interface between Rh2Sn and Si (100), with segregated Bi; ML-r²SCAN; interfacial energy per unit area (γ_int): -0.42 J/m²
Pr7Nd7AgBi2S18 (#160); ML-r²SCAN+rVV10; K_0: 65 GPa